Estimated by a model fitted to DFT

ML-predicted hybrid DFT (HSE06) predicts that Ca on Hf's site next to interstitial Cr in monoclinic HfO2 (P21/c) has a binding energy E_b (> 0 is attractive) for neutral pair from neutral constituents of 5.62 eV.
estimated hybrid DFT (HSE06) predicts that S on N's site next to interstitial vanadium (V, which isn't a vacancy) in wurtzite GaN (P63mc) (remark: shallow levels aren't counted) has an E_c − ε(+2/+1) of 0.91 eV.
ML-hybrid DFT (HSE06) predicts that interstitial Li neighboring substitutional Li on the Al site in aluminium nitride has a binding energy E_b (> 0 is attractive) for neutral pair from neutral constituents of 5.87 eV.
ML-predicted DFT (r2SCAN) predicts that Pd migration by the interstitial mechanism in GeO2 (P42/mnm) (rutile, charge +2) has a migration barrier of 0.95 eV.